Predictions of a model fitted to DFT for real and hypothetical materials (not calculations):

With ML-r2SCAN, we obtain for RhSi$_2$(101) surface (P4/mmm) a WF of 5.0 eV.

With ML-r²SCAN+rVV10, we obtain for Sc$_5$CoTe$_4$ (P-1) a predicted energy band gap of 0.0 eV.

Calculations on Ag$_2$Al$_2$Te$_3$S (C2) with ML-HSEsol yield a static dielectric constant of 9.

Calculations on a film of Fe(110) on wurtzite-structured ZnO(10−10) with ML-r²SCAN+rVV10 with HSE06 band edges yield a Schottky barrier Φ$_n$ of -0.1 eV.